Estimates for ideal, clean interfaces

Within surrogate r2SCAN+rVV10, the Ba3P2O8(0001)/WSe2(0001) interface is found to have a work of interfacial separation of 0.34 J/m².
Within surrogate r2SCAN+rVV10, the NbAu2(10-10)/ZrN(100) interface is found to have a work of interfacial separation of 2.66 J/m².
the Ti3SiC2(0001)/ZrSi(010) interface was studied in surrogate r2SCAN+rVV10, where its work of interfacial separation equals 4.17 J/m².
the PbS(110)/LaOF(100) interface was studied in surrogate r2SCAN+rVV10, where its work of interfacial separation equals 0.88 J/m².
Fm-3m Co2FeGa(111) on Pm-3n Mo3Si(111) was studied in surrogate r2SCAN+rVV10, where its work of interfacial separation equals 6.09 J/m².
a K(110) coating on B-terminated aluminium diboride-structured MgB2(0001) was studied in surrogate r2SCAN+rVV10 (remark: this method has passed no lab check, and failed one on pairs that react), where its work of separation (WoS) equals 1.73 J/m².
the Os(0001)/TaB2(0001) interface was studied in surrogate r2SCAN+rVV10, where its work of interfacial separation equals 6.06 J/m².
the PtTe(0001)/HgCdTe2(001) [zincblende (100)] interface was studied in surrogate r2SCAN+rVV10 (remark: this method failed a lab check: work of separation), where its work of interfacial separation equals 0.34 J/m².
the AlB2(10-12)/BaAg2(112) interface was studied in surrogate r2SCAN+rVV10, where its work of interfacial separation equals 1.82 J/m².
Within surrogate r2SCAN+rVV10, the Sr(0001)/PdGe(101) interface is found to have a work of interfacial separation of 2.21 J/m².
Within surrogate r2SCAN+rVV10, the FeAl6(001)/MoSi2(101) interface is found to have a work of interfacial separation of 2.96 J/m².
Within surrogate r2SCAN+rVV10, a Pt(001) coating on C-terminated ζ-Fe2N-structured W2C(110) (remark: this method has passed no lab check, and failed one on pairs that react) is found to have a work of separation (WoS) of 3.95 J/m².